Estimated by a model fitted to DFT

Li migration by the interstitial mechanism in WS2 (P63/mmc) (bulk 2H, charge +1) was studied in surrogate hybrid DFT (HSE06), where its migration barrier equals 0.54 eV.